# Output of a DFT surrogate for materials that may not exist (not simulated directly)

Formula & Method & Remark & Result \\
\hline
Pm-3n Mo3Ge(100) on I4/m Ba2CaWO6(101), fit 3 & ML-r²SCAN+rVV10 & this method failed a lab check & work per unit area to separate the interface into two free surfaces 1.51 J m⁻² \\
Zn0.4375Cd0.125Mg0.4375S0.6875Te0.3125/In0.5Al0.5As on In0.5Al0.5As(001) & ML-HSE06 + spin-orbit coupling & this method failed a lab check & conduction band offset E$_{c}$(In$_{0.5}$Al$_{0.5}$As) − E$_{c}$(Zn$_{0.4375}$Cd$_{0.125}$Mg$_{0.4375}$S$_{0.6875}$Te$_{0.3125}$) -0.21 eV \\